Rough figures, taken from calculations and perturbed at random.

We report the approximate HSE06 hybrid DFT change in the band discontinuities (Si₀.₇₅Ge₀.₂₅ minus silicon) for substitutional Sn on Ge or Si sites at the Si₀.₇₅Ge₀.₂₅/Si(001) interface (sheet concentration of 1.69×10¹⁴ atoms/cm²) (remark: the alloy is an ordered stand-in) as 0.0 eV.
The approximate r2SCAN meta-GGA data give the change in the band discontinuities (Si₀.₅Ge₀.₅ minus silicon) for substitutional Sn on Ge or Si sites at the Si₀.₅Ge₀.₅/Si(110) interface (sheet concentration of 0.6×10¹⁴ atoms/cm²) (remark: the alloy is an ordered stand-in) as about 0.00 eV.
The approximate HSE06 hybrid DFT functional places the band offset shift (In₀.₂₅Ga₀.₇₅N − GaN) for Mn in place of Ga or In at the interface of In0.25Ga0.75N on GaN(0001) (2.85×10¹⁴ per cm²) (remark: a nearly equal site gives another shift) at about 0.2 eV.
Within the approximate r2SCAN meta-GGA approximation, the band offset shift (In₀.₅Al₀.₅As − InP) for B in place of Al or In at the interface of In0.5Al0.5As on InP(001) (1.43×10¹⁴ per cm²) takes the value 0.01 eV.
The entry for Sn in place of Ge or Si at the interface of Ge on Si(001) (0.84×10¹⁴ per cm²) records the approximate r2SCAN meta-GGA band offset shift (Ge − Si) as about 0.00 eV.
[approximate r2SCAN meta-GGA] The change in the band discontinuities (GaAs minus germanium) for selenium occupying the germanium site at the interface of GaAs grown on (001)-oriented germanium (sheet concentration of 0.78×10¹⁴ atoms/cm²) is about 0.20 eV.
At the approximate HSE06 hybrid DFT level, the band offset shift (In₀.₂₅Ga₀.₇₅N − GaN) for As_N at the In₀.₂₅Ga₀.₇₅N/GaN(0001) interface (sheet concentration of 2.85×10¹⁴ atoms/cm²) is -0.15 eV.
The predicted band offset shift (InAs − GaSb) for InAs on GaSb(001) with Cl incorporated interstitially at the interface (sheet concentration of 1.33×10¹⁴ atoms/cm²), using approximate r2SCAN meta-GGA, is about 0.15 eV.
Approximate HSE06 hybrid DFT band offset shift (In₀.₂₅Ga₀.₇₅N − GaN) for substitutional Cd on the Ga or In site at the In₀.₂₅Ga₀.₇₅N/GaN(0001) heterointerface (sheet concentration of 2.85×10¹⁴ atoms/cm²) (remark: a nearly equal site gives another shift): about 0.3 eV.
The approximate r2SCAN meta-GGA prediction for the band offset shift (In₀.₅Al₀.₅As − In₀.₅Ga₀.₅As) of B replacing Al, Ga or In at the interface of In₀.₅Al₀.₅As grown on (001) In₀.₅Ga₀.₅As (sheet concentration of 0.72×10¹⁴ atoms/cm²) is about 0.02 eV.
In the case of sulfur occupying the germanium site at the interface of GaAs grown on (001)-oriented germanium (sheet concentration of 1.55×10¹⁴ atoms/cm²), the change in the band discontinuities (GaAs minus germanium) from approximate r2SCAN meta-GGA is about 0.43 eV.
Checked the approximate HSE06 hybrid DFT band offset shift (In₀.₂₅Ga₀.₇₅As − GaAs) for Sb in place of As at the interface of In0.25Ga0.75As on GaAs(001) (1.56×10¹⁴ per cm²) and got about 0.01 eV.
The value we adopt for the approximate r2SCAN meta-GGA change in the band discontinuities (GaAs minus germanium) of lead occupying the germanium site at the interface of GaAs grown on (001)-oriented germanium (sheet concentration of 1.55×10¹⁴ atoms/cm²) is about 0.06 eV.
The approximate HSE06 hybrid DFT value of the band offset shift (In₀.₅Al₀.₅As − In₀.₅Ga₀.₅As) for N_As at the In₀.₅Al₀.₅As/In₀.₅Ga₀.₅As(001) interface (sheet concentration of 1.44×10¹⁴ atoms/cm²) is 0.00 eV.
The table lists the approximate HSE06 hybrid DFT band offset shift (In₀.₅Al₀.₅As − In₀.₅Ga₀.₅As) for B replacing Al, Ga or In at the interface of In₀.₅Al₀.₅As grown on (001) In₀.₅Ga₀.₅As (sheet concentration of 1.44×10¹⁴ atoms/cm²) as about 0.01 eV.
Using approximate r2SCAN meta-GGA, we find that the band offset shift (Ge − Si) for the O interstitial at the interface between Ge and the Si(001) substrate (sheet concentration of 1.69×10¹⁴ atoms/cm²) (remark: a nearly equal site gives another shift) is about 0.04 eV.
Modelling N_Sb at the InAs/GaSb(001) interface (sheet concentration of 1.33×10¹⁴ atoms/cm²) with approximate r2SCAN meta-GGA, one finds that the band offset shift (InAs − GaSb) is about 0.1 eV.
The band offset shift (AlAs − GaAs) obtained with approximate r2SCAN meta-GGA for P_As at the AlAs/GaAs(001) interface (sheet concentration of 1.56×10¹⁴ atoms/cm²) is 0.0 eV.
